Learned estimates of DFT results for real and hypothetical materials (not simulated directly)

[ML-r2SCAN meta-GGA] SrLi4Mg2Zn3F16 (No. 2): K0 = 74 GPa
[ML-r2SCAN meta-GGA] lanthanum platinum silver germanide La2PtAgGe4 (No. 38): K0 = 92 GPa
[ML-r2SCAN meta-GGA] lanthanum cadmium bismuth oxide LaCdBiO3 (No. 129): K0 = 77 GPa
[ML-r2SCAN+U] potassium cobalt oxide K9Co7O16 (No. 3): K0 = 48 GPa
[ML-r2SCAN+rVV10] bismuth manganese indium oxide BiMnInO5 (No. 55): K0 = 165 GPa
[ML-r2SCAN meta-GGA] indium iridium oxide In3IrO5 (No. 1): K0 = 153 GPa
[ML-r2SCAN meta-GGA] O8Fe5B4 (Cmmm): K0 = 137 GPa
[ML-r2SCAN+rVV10] nickel tin antimonide NiSn2Sb (No. 122): K0 = 73 GPa